Surrogate-model predictions for real and hypothetical materials (not first-principles results).

When F substituting for Se in La3CuGeSe7 (P6_3) is calculated with ML-DD-RSH-CAM (remark: further charges may be stable), the (1+/0) donor level above the valence band is 1.62 eV.

When Sr7La2Nb2IrO17 (P-1) (at 300 K) is calculated with ML-r2SCAN meta-GGA, the lattice thermal conductivity without isotope scattering is 1.71 W m-1 K-1.

When Al15Ge16SbO48 (P312) is calculated with ML-r2SCAN meta-GGA, the E_form is -2.38 eV per atom.

We ran ML-r2SCAN+rVV10 on Sc2MoN7 (Fd-3m) and found that its incompressibility is 156 GPa.

When rhombohedral Al2O3(01-12) with a Nd2S3(101) overlayer is calculated with ML-r2SCAN+rVV10 (remark: this method failed a lab check), the ideal work of separation (W_sep) is 0.90 J m-2.

When P substituting for Se in rubidium silver selenide (RbAgSe4) (P2_12_12_1) is calculated with ML-HSE06 hybrid DFT (remark: further charges may be stable), the (0/1-) acceptor level above the valence band is 1.09 eV.

When barium vanadium oxide (Ba2V3O9) (Cc) is calculated with ML-r2SCAN+U+rVV10, the E_form is -2.86 eV per atom.

We ran ML-r2SCAN meta-GGA on Lu2MnFeO6 (P21/c) and found that its valence-band hole effective mass is 2.15 mₑ.